formula & symmetry & system & theory & remark & result \\
\hline
amorphous Ti64Ta21Si9Sr6 oxide & - & - & an ML model of a learned potential & - & density 4.84 g/cm³ \\
cobalt(III) selenide (100) & #12 & - & ML-RPBE & - & adsorption energy of N by RPBE 1.94 eV \\
amorphous Al48Mg31Te21 oxide & - & - & ML-r²SCAN with HSE06's shift & a learned potential made the glass; this method failed a lab check & predicted Tauc gap 4.28 eV \\
langbeinite-type Ba2Zr2Si3O12 & - & neutral vacancy on the O sublattice, at the O-rich extreme & ML-DFT-r2SCAN & - & defect formation energy 5.94 eV \\
Cd0.8125Mg0.1875S0.375Se0.625/Al0.5Ga0.5Sb on Al0.3125Ga0.6875Sb(001) & - & - & ML-HSE06 + spin-orbit coupling & this method failed a lab check & hole barrier from the first layer into the second -1.53 eV \\
a-Mg2Dy2O5/GaP heterojunction & - & - & ML-r²SCAN with hybrid band edges & a learned potential made the glass; this method failed a lab check; 4f levels left out & electron barrier 1.12 eV \\
YBi11W4Te4O42 & P1 & - & ML-r²SCAN+U & - & energy of formation -1.70 eV/atom \\
interface between Ir(001) and RuSi(110) & - & - & ML-r²SCAN+rVV10 & this method failed a lab check & work of separation 5.09 J/m² \\
Au2GeTe (01-12) & #166 & - & an ML model of the study of adsorption in HSE06+D4 (starting from r²SCAN's structures) & - & adsorption energy of CO by HSE06+D4 -0.35 eV \\
amorphous B22.2Hf15.4O59.3N3.1 & - & - & ML-DFT-r2SCAN & a learned potential made the glass & static dielectric constant 9.6 \\
Ba4CoS5 & #82 & temperature: 300 & ML-DFT-r2SCAN & - & mean lattice thermal conductivity with one isotope of each element at 300 K by the Boltzmann equation in r2SCAN 2.01 W/(m K) \\
LaNiPd4 & #65 & - & ML-DFT-r2SCAN & - & plasma frequency 3.89 eV \\
La3Tl3Sn9Se5O10 & #4 & - & ML-DFT-r2SCAN & - & electronic permittivity by r2SCAN 7.21 \\
C15 NdMg2(111)/trigonal Mg3Nb6O11(0001) interface & - & - & ML-r²SCAN+rVV10 & this method failed a lab check & work of separation 2.25 J/m² \\
interface between Re(0001) and Pb-terminated PbTiO3(100) & - & - & ML-r²SCAN+rVV10 with HSE06 band edges & - & electron barrier 0.89 eV \\
HfGaTi5 & #123 & - & ML-DFT-r2SCAN & - & energy of formation -0.13 eV/atom \\
CaRuP (100) & #129 & - & ML-DFT-r2SCAN & - & work function 3.45 eV \\
a-Sm0.6Sc0.4O1.5/InGaAs2 heterojunction & - & - & ML-r²SCAN with hybrid band edges & a learned potential made the glass; this method failed a lab check; 4f levels left out & electron barrier 2.63 eV \\
InxGa1−xAs (x = 0.8125)/In0.25Al0.75As0.75Sb0.25 heterojunction, strained to In0.625Al0.375As (001) & - & - & ML-HSE06 + spin-orbit coupling & this method failed a lab check & electron barrier from the first layer into the second 1.04 eV \\
ScIrIn2 & #225 & - & ML-r²SCAN+rVV10 & - & predicted band gap 0.00 eV \\
InxGa1−xAs (x = 0.8125)/In0.5Al0.5As0.6875Sb0.3125 heterojunction, strained to InP (001) & - & - & ML-HSE06 + spin-orbit coupling & this method failed a lab check & electron barrier from the first layer into the second 0.77 eV \\
amorphous germanium-silicon-antimony-tellurium-selenium (8 at.% Ge, 19 at.% Si, 9 at.% Sb, 59 at.% Te and 5 at.% Se) & - & - & ML-r²SCAN+D3 & a learned potential made the glass & predicted gap without tail states 1.22 eV \\
LaGaAl2O6 & C2/c & (310) surface & ML-DFT-r2SCAN & - & ionization energy 6.66 eV \\
Na2InAlSe4 & #121 & - & ML-DFT-r2SCAN & - & hole mass 0.99 m_e \\
CdSe1−xTex (x = 0.3125)/Hg0.3125Cd0.4375Mg0.25Te heterojunction, strained to GaSb (001) & - & - & ML-HSE06 + spin-orbit coupling & this method failed a lab check & hole barrier from the first layer into the second -0.51 eV \\
h-BN monolayer in contact with Ti2CCl2 & - & - & ML-r²SCAN+rVV10 with HSE06 band edges & this method failed a lab check & electron barrier 3.68 eV \\
h-BN monolayer in contact with PdBi2 & - & - & ML-r²SCAN+rVV10 with HSE06 band edges & this method failed a lab check & electron barrier 2.48 eV \\
β-Al1.5In0.25Ga0.25O3/β-AlxIn1−xGaO3 (x = 0.75) heterojunction, strained to β-AlIn0.25Ga0.75O3 (010) & - & - & an ML model of a dielectric-dependent hybrid + spin-orbit coupling & this method failed a lab check & electron barrier from the first layer into the second -0.46 eV \\
amorphous La20.5Si15Al3.9O48.5N12.1 & - & - & ML-DFT-r2SCAN & a learned potential made the glass & predicted gap with tail states 3.37 eV \\
amorphous Si58B23Al19 oxide & - & - & ML-r²SCAN with HSE06's shift & a learned potential made the glass; this method failed a lab check & predicted Tauc gap 7.28 eV \\
Mg2SeS & #122 & substitutional vanadium on the Mg site, under the most favorable growth conditions for the defect & ML-r²SCAN with HSE06 band edges & further charges may be stable & formation energy with Fermi level in mid gap 1.01 eV \\
Mg6PdAl & #12 & - & ML-DFT-r2SCAN & - & predicted band gap 0.00 eV \\